Estimates for ideal, clean interfaces

When Pm-3m YZn(111) with a P4/mmm PdHg(101) overlayer is calculated with estimated r2SCAN+rVV10, the ideal work of separation is 2.79 J/m^2.

We ran estimated r2SCAN+rVV10 on Pm-3n Nb$_{3}$Sn(110) with an I4$_{1}$md TaAs(001) overlayer and found that its ideal work of separation is 4.73 J/m^2.

When Immm K$_{2}$PtS$_{2}$(001) with an Im-3m Ta(100) overlayer is calculated with estimated r2SCAN+rVV10 (remark: this method failed a lab check: work of separation), the ideal work of separation is 0.36 J/m^2.

We ran estimated r2SCAN+rVV10 on R-3m KBiS$_{2}$(10-14) with a P6$_{3}$/mmc MnBi(10-10) overlayer (remark: this method failed a lab check: work of separation) and found that its ideal work of separation is 0.41 J/m^2.

When Fm-3m PbTe(110) on F-43m AlAs(110) is calculated with estimated r2SCAN+rVV10, the ideal work of separation is 0.47 J/m^2.

When P4$_{2}$/mnm NiF$_{2}$(100) with a Pm-3m BaSnO$_{3}$(100) overlayer is calculated with estimated r2SCAN+rVV10, the ideal work of separation is 0.86 J/m^2.

We ran estimated r2SCAN+rVV10 on P4$_{1}$2$_{1}$2 SiO$_{2}$(100) with a Pnma PbBi$_{2}$S$_{4}$(001) overlayer and found that its ideal work of separation is 1.79 J/m^2.

When Ibam SiSe$_{2}$(010) with a F-43m NbRuSb(100) overlayer is calculated with estimated r2SCAN+rVV10, the ideal work of separation is 1.6 J/m^2.